AsCs₃S₄ (100) (Pnma) / ML-r2SCAN+rVV10 / surface formation energy 0.3 J/m2
Cu₂Mg₂Sc₃ (201) (Cmmm) / ML-r²SCAN / surface formation energy 1.2 J/m2
Al₂Cu₄Ti₃ (105) (I4/mmm) / ML-r²SCAN / surface formation energy 2.0 J/m2
GdLi₃Sb₂ (01-13) (P-3m1) / ML-r²SCAN / surface formation energy 0.6 J/m2
Al₂GaO₇Sb (100) (Imma) / ML-r²SCAN / surface formation energy 1.4 J/m2
Fe₃NbScSi (10-11) (P6₃mc) / ML-r²SCAN / surface formation energy 2.5 J/m2
Fe₃O₄Ti (331) (P-43m) / ML-r²SCAN / surface formation energy 0.9 J/m2
Ag₃Na₃Se₆Tb₂ (01-12) (R-3) / ML-r2SCAN+rVV10 / surface formation energy 0.6 J/m2